Output of a DFT surrogate for real and hypothetical materials.

1. tetragonal Fe5 Rh2 Ru3 in #123: ML-DFT-r2SCAN estimated E_gap 0.0 eV
2. orthorhombic Se3 Si8 in #57: ML-r2SCAN+D4 estimated E_gap 0.2 eV